Estimates for ideal, clean interfaces

At the estimated r²SCAN+rVV10 level, SrGd₂O₄(001)/CaZn₂P₂(0001) shows an ideal work of separation (W_sep) of 0.74 J m-2. At the estimated r²SCAN+rVV10 level, Pb(100)/TiP₂S₆(110) (remark: this method failed a lab check: work of separation) shows an ideal work of separation (W_sep) of 0.39 J m-2. According to estimated r²SCAN+rVV10, HfB₂(11-20)/Sn(110) has an ideal work of separation (W_sep) of 2.35 J m-2. According to estimated r²SCAN+rVV10, TiW(100) [bcc (100)]/NdZn(111) has an ideal work of separation (W_sep) of 2.91 J m-2. At the estimated r²SCAN+rVV10 level, PdGe(101)/Mo₃Ge(100) shows an ideal work of separation (W_sep) of 3.48 J m-2. According to estimated r²SCAN+rVV10, HfW₂(110)/Nb(110) has an ideal work of separation (W_sep) of 4.67 J m-2. At the estimated r²SCAN+rVV10 level, Im-3m W(100) on P42/mnm MgF2(100) (remark: this method failed a lab check: work of separation) shows an ideal work of separation (W_sep) of 0.9 J m-2. According to estimated r²SCAN+rVV10, Ti₂AlC(0001)/SrHg(100) has an ideal work of separation (W_sep) of 2.6 J m-2.